## GaLa3O6 [Cmc21]
ML-TASK results
predicted energy gap: 5.6 eV

## Se81Ge13Sb6 glass
ML-r²SCAN+D3 results
remark: a learned potential made the glass
formation energy per atom: -0.1 eV per atom

## Hf2O7Tb2 [C2/m]
ML-r2SCAN results
bulk elastic modulus: 119 GPa

## Al4Ge3La2 [P21/c]
ML-r2SCAN results
plasma energy: 2.6 eV

## Pb/InAlAs2(001) stack
ML-r2SCAN results
γ_int: 0.5 J m⁻²

## Co in Ru at 600 K
ML-r2SCAN results
Gibbs energy of GB segregation: -0.3 eV

## Li5MnO6 [C2/m]
ML-r2SCAN results
remark: without LO-TO splitting
highest Γ-point phonon frequency: 677 cm⁻¹

## amorphous Hf71Sr22La7 oxide
ML-r2SCAN results
remark: a learned potential made the glass
ε(0): 17